According to ML-DFT-r2SCAN, BaNb2O6 (space group C2221) has a direction-averaged phonon thermal conductivity of the isotopically pure crystal at 300 K from the Boltzmann transport equation with r2SCAN of 1.93 W/(m·K).

According to ML-DFT-r2SCAN, Ga2 O6 Ti1 Zn1 (space group P2$_1$/c) (T = 300 K) has a lattice thermal conductivity without isotope scattering of 3.6 W/(m·K).

At the ML-DFT-r2SCAN level, As2 Ba2 Sr1 (space group P2$_1$/c) (T = 300 K) shows a lattice thermal conductivity without isotope scattering of 0.72 W/(m·K).

According to ML-r2SCAN+rVV10, In1 Na1 Se2 (space group I$\bar{4}$2d) has a direction-averaged phonon thermal conductivity of the isotopically pure crystal at 300 K from the Boltzmann transport equation with r2SCAN of 1.32 W/(m·K).

According to ML-DFT-r2SCAN, Ge1 Mo1 O6 Zn1 (space group P321) (temperature: 300) has a direction-averaged phonon thermal conductivity of the isotopically pure crystal at 300 K from the Boltzmann transport equation with r2SCAN of 3.4 W/(m·K).

At the ML-DFT-r2SCAN level, Ag5 Er2 Sc3 Se10 (space group R$\bar{3}$m) (T = 300 K) shows a lattice thermal conductivity without isotope scattering of 0.60 W/(m·K).

At the ML-DFT-r2SCAN level, Al1 La2 O6 Sc1 (space group P2$_1$/c) (T = 300 K) shows a lattice thermal conductivity without isotope scattering of 5.0 W/(m·K).

According to ML-DFT-r2SCAN, B5 Cd1 Eu1 O10 (space group P2$_1$/c) (T = 300 K) has a lattice thermal conductivity without isotope scattering of 3.17 W/(m·K).

According to ML-DFT-r2SCAN, Ba3 N7 P1 S12 (space group Pmc2$_1$) (T = 300 K) has a lattice thermal conductivity without isotope scattering of 0.53 W/(m·K).

According to ML-DFT-r2SCAN, Br4 Hf1 (space group P4$_2$/m) has a direction-averaged phonon thermal conductivity of the isotopically pure crystal at 300 K from the Boltzmann transport equation with r2SCAN of 0.55 W/(m·K).

According to ML-DFT-r2SCAN, In1 La3 Si1 Te7 (space group P6$_3$) (T = 300 K) has a lattice thermal conductivity without isotope scattering of 0.76 W/(m·K).

According to ML-r2SCAN+rVV10, Cs1 La1 Te2 (space group R$\bar{3}$m) has a direction-averaged phonon thermal conductivity of the isotopically pure crystal at 300 K from the Boltzmann transport equation with r2SCAN of 2.11 W/(m·K).

At the ML-DFT-r2SCAN level, LaYTc2O10 (space group P-4m2) (at 300 K) shows a lattice thermal conductivity without isotope scattering of 1.35 W/(m·K).

According to ML-r2SCAN+rVV10, Ag1 Be2 In1 Te4 (space group I$\bar{4}$) has a direction-averaged phonon thermal conductivity of the isotopically pure crystal at 300 K from the Boltzmann transport equation with r2SCAN of 5.2 W/(m·K).

At the ML-DFT-r2SCAN level, Ge2 O6 Ti1 (space group P4$_2$/mnm) (temperature: 300) shows a direction-averaged phonon thermal conductivity of the isotopically pure crystal at 300 K from the Boltzmann transport equation with r2SCAN of 17.6 W/(m·K).

At the ML-r2SCAN+rVV10 level, ordered Ba$_{0.5}$Ca$_{0.5}$AgSb (space group Pmc2$_1$) (temperature: 300) shows a direction-averaged phonon thermal conductivity of the isotopically pure crystal at 300 K from the Boltzmann transport equation with r2SCAN of 0.92 W/(m·K).

At the ML-DFT-r2SCAN level, Ba2 Ge4 Mg3 Pb2 S16 Tl2 (space group I$\bar{4}$2d) shows a direction-averaged phonon thermal conductivity of the isotopically pure crystal at 300 K from the Boltzmann transport equation with r2SCAN of 0.40 W/(m·K).

According to ML-r2SCAN+rVV10, Al1 Ba2 Cu1 Te4 (space group I$\bar{4}$2m) has a direction-averaged phonon thermal conductivity of the isotopically pure crystal at 300 K from the Boltzmann transport equation with r2SCAN of 1.07 W/(m·K).

According to ML-DFT-r2SCAN, Al1 N4 Sb1 Zn2 (space group Pmn2$_1$) (temperature: 300) has a direction-averaged phonon thermal conductivity of the isotopically pure crystal at 300 K from the Boltzmann transport equation with r2SCAN of 53 W/(m·K).

According to ML-r2SCAN+rVV10, HgInGaSnP4 (space group I-4) (temperature: 300) has a direction-averaged phonon thermal conductivity of the isotopically pure crystal at 300 K from the Boltzmann transport equation with r2SCAN of 7.2 W/(m·K).

At the ML-DFT-r2SCAN level, La2 O5 Th1 (space group R$\bar{3}$m) (T = 300 K) shows a lattice thermal conductivity without isotope scattering of 6.0 W/(m·K).

At the ML-r2SCAN+U level, tapiolite-(Mn) (MnTa$_2$O$_6$) (T = 300 K) shows a lattice thermal conductivity without isotope scattering of 6.4 W/(m·K).

According to ML-r2SCAN+rVV10, C8H4F4N2O4 (space group C2/c) (at 300 K) has a lattice thermal conductivity without isotope scattering of 1.79 W/(m·K).

At the ML-DFT-r2SCAN level, B4 Cu1 Lu2 O10 (space group P2$_1$/c) (T = 300 K) shows a lattice thermal conductivity without isotope scattering of 7.9 W/(m·K).